Estimated by a model fitted to DFT

A complex of a Nb_Al substitution and a H interstitial in wurtzite AlN was studied in ML-predicted HSE06, where its binding energy (attraction positive) for Nb_Al(+2) + H_i(-1) → Nb_Al–H_i(+1) equals 2.27 eV. Within ML-HSE06, Al on Hf's site next to I on O's site in monoclinic HfO2 is found to have a binding energy (positive if they attract) (Al_Hf(+1) + I_O(+3) → Al_Hf–I_O(+4)) of 3.56 eV. A nearest-neighbor pair of a hydrogen interstitial and interstitial beryllium in HfZrO4 (Pc) (an ordered alloy) was studied in ML-predicted HSE06, where its pair binding energy at total charge +1 equals 0.85 eV. Te on O's site next to Zr on Si's site in quartz (SiO2) (P3221) was studied in ML-estimated HSE06, where its equilibrium binding energy at the valence band's top equals 2.83 eV. Zr at an In site paired with a Cl atom at an interstitial site in bixbyite In2O3 was studied in ML-estimated HSE06, where its binding energy (positive if they attract) (Fermi level at the conduction band's bottom) equals -0.17 eV. Within ML-predicted HSE06, C on As's site next to In on Ga's site in zinc-blende GaAs is found to have a binding energy for all-neutral constituents of 0.07 eV. Within estimated HSE06, the first-neighbour pair formed by a single Cu interstitial and In occupying one Ga site in β-Ga2O3 is found to have a binding energy in the neutral charge state of 0.04 eV. Within estimated HSE06, O on N's site next to S on N's site in beta-Si3N4 (P63/m) is found to have a fixed-charge binding energy (q = 0) of 1.32 eV. The Bi_Si-S_Si complex in SiGe, ordered as zinc blende (the real alloy is random) was studied in surrogate HSE06, where its charge-neutral pair binding energy equals 0.5 eV. Ag substituting for B and the Cu-on-B substitution side by side in BN (F-43m) was studied in ML-estimated HSE06, where its binding energy (attraction positive) for Ag_B(-2) + Cu_B(-1) → Ag_B–Cu_B(-3) equals -0.64 eV. The Na_i-Ni_i pair in silicon was studied in ML-HSE06, where its fixed-charge binding energy for Na_i(+1) + Ni_i(0) → Na_i–Ni_i(+1) equals 0.06 eV. A complex of F on the O site and an extra, interstitial O atom in α-Al2O3 was studied in ML-HSE06, where its binding energy of the -1 complex equals 2.13 eV. A complex of Au substituting for C and an extra O atom between lattice sites at nearest-neighbour separation in 4H-SiC (P63mc) was studied in surrogate HSE06, where its equilibrium binding energy at the conduction band's bottom equals -0.41 eV. A Cu interstitial next to interstitial F in germanium was studied in ML-HSE06, where its fixed-charge binding energy (q = 0) equals 0.46 eV. A complex of P substituting for O and a single Sc atom replacing Zr at nearest-neighbour separation in monoclinic ZrO2 was studied in ML-predicted HSE06, where its binding energy (positive if they attract) (P_O(+2) + Sc_Zr(-1) → P_O–Sc_Zr(+1)) equals 0.86 eV.